Calculated results with some random noise added

{"formula": "hafnon, HfSiO4", "case": "N on O's site next to Ti on Hf's site", "xc": "approximate HSE06", "(-2/-3) level measured from the valence band maximum [eV]": 7.11}
{"formula": "wurtzite GaN", "case": "C in place of one N atom beside C in place of one Ga atom", "xc": "approximate HSE06", "remark": "the host may rearrange around C_Ga–C_N(+3)", "binding energy of the pair in charge state +3 [eV]": 2.51}
{"formula": "HfZrO4", "sg": "Pc", "case": "F_O-V_Zr pair, an ordered alloy", "xc": "approximate HSE06", "remark": "F_O–v_Zr(+1) can rearrange into a lower defect; the host may rearrange around F_O–v_Zr(+1); the host may rearrange around F_O–v_Zr(0); F_O–v_Zr can rearrange into a lower defect", "transition level above valence band (+1/0) [eV]": 1.87}
{"formula": "rutile SnO2", "sg": "P42/mnm", "case": "single Ga atom replacing Sn adjacent to Ga occupying one Sn site", "xc": "approximate HSE06", "binding energy (positive if they attract) (Ga_Sn(-1) + Ga_Sn(-1) → Ga_Sn–Ga_Sn(-2)) [eV]": -0.08}
{"formula": "Ge", "sg": "Fd-3m", "case": "diffusing Ni interstitials in charge state 0, diamond-cubic", "xc": "approximate r2SCAN", "rate-limiting migration barrier (in all three dimensions) [eV]": 0.21}
{"formula": "monoclinic HfO2", "case": "Mg_Hf-Sc_Hf pair", "xc": "approximate HSE06", "remark": "the host may rearrange around Mg_Hf–Sc_Hf(+1)", "CBM-referenced depth of ε(+1/0) [eV]": 5.27}
{"formula": "YF3", "sg": "Pnma", "case": "Fe_i in charge state 0, orthorhombic, unpaired electrons: 2", "xc": "approximate HSE06", "remark": "The lowest form's or the saddle's largest moves, in the smaller cell and then in HSE06, add up to over 0.8 Å, so HSE06's value is less sure", "energy barrier for diffusion (excluding formation) (along [0 1 0]) [eV]": 0.31}
{"formula": "Si", "case": "interstitially diffusing Zn in the +2 charge state, diamond-cubic", "xc": "approximate HSE06", "hopping barrier for long-range diffusion (in all three dimensions) [eV]": 0.81}
{"formula": "alpha-quartz SiO2", "case": "S replacing an O atom", "xc": "approximate HSE06", "remark": "S_O(+2) may not be converged; the host may rearrange around S_O(+2)", "transition level below conduction band (+2/+1) [eV]": 7.66}
{"formula": "α-quartz GeO2", "sg": "P3121", "case": "one Al atom in place of a host Ge atom and the N_O substitutional defect side by side", "xc": "approximate HSE06", "binding energy (positive if they attract) (Al_Ge(0) + N_O(0) → Al_Ge–N_O(0)) [eV]": 0.94}
{"formula": "α-Al2O3", "case": "Ga on Al's site next to Mg on Al's site", "xc": "approximate HSE06", "ε(+2/+1) above the valence band maximum [eV]": 0.45}
{"formula": "La2O3", "case": "+1 state of Na in interstitial configuration, hexagonal", "xc": "approximate r2SCAN", "rate-limiting migration barrier (within the (0 0 1) plane) [eV]": 1.81}
{"formula": "4H-SiC", "case": "one C atom in an interstitial position with a single C interstitial as its nearest neighbour", "xc": "approximate HSE06", "Fermi-level-dependent binding energy at mid-gap [eV]": 5.31}
{"formula": "zinc-blende InP", "case": "one Se atom in place of a host P atom next to the Sn-on-In substitution", "xc": "approximate HSE06", "(+2/+1) level measured from the valence band maximum [eV]": 1.42}
{"formula": "hexagonal BN", "case": "Al on B's site next to O on N's site", "xc": "approximate HSE06", "binding energy of the complex formed via Al_B(0) + O_N(+1) → Al_B–O_N(+1) [eV]": 1.42}
{"formula": "monoclinic ZrO2", "sg": "P21/c", "case": "Al-on-Zr substitution immediately neighbouring substitutional Sr on the Zr site", "xc": "approximate HSE06", "binding energy when E_F lies at the conduction band's bottom [eV]": 0.44}
{"formula": "C", "sg": "Fd-3m", "case": "substitutional Ge on the C sublattice paired with an O atom occupying a C site", "xc": "approximate HSE06", "ε(0/-1) referenced to the valence band edge [eV]": 3.44}
{"formula": "GaSb", "sg": "F-43m", "case": "Zn interstitial in charge state 0, zinc-blende", "xc": "approximate r2SCAN", "remark": "At the lowest form or the saddle a carrier is only weakly bound, and spreads over much of the supercell", "migration barrier (in all three dimensions) [eV]": 0.88}
{"formula": "β-Ga2O3", "case": "1NN complex of substitutional Li on the Ga site with Ca on the Ga sublattice", "xc": "approximate HSE06", "binding energy with the Fermi level at the conduction band's bottom [eV]": -1.14}
{"formula": "CaF2", "case": "interstitially diffusing O in the 0 charge state, fluorite-type", "xc": "approximate r2SCAN", "hopping barrier for long-range diffusion (in all three dimensions) [eV]": 0.05}
{"formula": "α-SnO", "sg": "P4/nmm", "case": "complex of F on the O sublattice and In occupying one Sn site at nearest-neighbour separation", "xc": "approximate HSE06", "binding energy (positive if they attract) (F_O(+1) + In_Sn(-1) → F_O–In_Sn(0)) [eV]": 0.77}
{"formula": "rutile TiO2", "sg": "P42/mnm", "case": "complex of Ga substituting for Ti and a single Ga atom replacing Ti at nearest-neighbour separation", "xc": "approximate HSE06", "remark": "sensitive to the host's soft mode; Ga_Ti–Ga_Ti can rearrange into a lower defect", "binding energy (positive if they attract) (Fermi level at mid-gap) [eV]": 0.38}
{"formula": "Si3N4", "sg": "P63/m", "case": "mobile interstitial Mg, q = +2, β-phase", "xc": "approximate r2SCAN", "migration barrier (along [0 0 1]) [eV]": 0.1}
{"formula": "wurtzite AlN", "sg": "P63mc", "case": "S on N's site next to Zn on Al's site", "xc": "approximate HSE06", "binding energy (positive if they attract) (S_N(+1) + Zn_Al(0) → S_N–Zn_Al(+1)) [eV]": 0.33}